Neural-network predictions for known or invented materials

## CsMo2O8Pu (P-3m1)
ML-r²SCAN+U and HSE06 results
total integrated IR intensity: 9750 km/mol

## C8H12CuN18O6 (P-1)
ML-DFT-r2SCAN results
total integrated IR intensity: 21893 km/mol

## MgO3Zn2 (Pmmn)
ML-r²SCAN+U and HSE06 results
total integrated IR intensity: 3350 km/mol

## Na2O9Si4 (P63/m)
ML-DFT-r2SCAN results
total integrated IR intensity: 11116 km/mol

## Zn3Sc2TeO9 (P63mc)
ML-DFT-r2SCAN results
total integrated IR intensity: 11379 km/mol

## Bi2S3Se2Sr3Te (C2/m)
ML-r²SCAN+rVV10 and r²SCAN results
total integrated IR intensity: 4880 km/mol

## CdF8Rb2 (I422)
ML-DFT-r2SCAN results
total integrated IR intensity: 1592 km/mol

## Ac2GeO5 (P21/c)
ML-DFT-r2SCAN results
total integrated IR intensity: 5611 km/mol

## B3O10Sr4Tb (Cm)
ML-DFT-r2SCAN results
total integrated IR intensity: 13394 km/mol

## Ca4Ga3O10Tb (Cmce)
ML-DFT-r2SCAN results
total integrated IR intensity: 12203 km/mol

## Ba3O6RhY (R-3c)
ML-DFT-r2SCAN results
total integrated IR intensity: 7095 km/mol

## As2MgO10V2 (Cm)
ML-r²SCAN+U and HSE06 results
total integrated IR intensity: 14749 km/mol